Task: estimate the ML-r2SCAN+rVV10 result for Hg1 N14 S10 Te7 (space group P1).
Answer: modulus of elasticity in shear 9 GPa

Task: estimate the ML-HSE06 result for Au1 O6 Sr1 W1 (space group P312).
Answer: electronic part of the relative permittivity (εel) 5.1

Q: What does ML-r2SCAN+rVV10 give for C10H9NO5S (space group P-1)?
A: The hole eff. mass is 8 m₀.

Task: estimate the ML-r2SCAN with HSE06's shift result for a-Si0.93Al0.07O0.326N1.092 (remark: a learned potential made the glass; this method failed a lab check).
Answer: predicted band gap energy by the Tauc method 4.8 eV

Task: estimate the ML-PBEsol result for Bi1 Ta2 (space group P-3m1).
Answer: electron-phonon resistivity at 300 K 33 uOhm cm

Task: estimate the ML-r2SCAN result for amorphous 95ZnO-5SiO2 (mol%) (remark: a learned potential made the glass).
Answer: DC dielectric constant 12

Q: What does ML-r2SCAN+rVV10 give for the (100) surface of Li2CdSiTe2S2 (space group C2)?
A: The surface energy is 0.4 J m-2.

Task: estimate the ML-r2SCAN result for amorphous Zr64Ti31Hf5 (remark: a learned potential made the glass).
Answer: dens. 6.4 g/cm3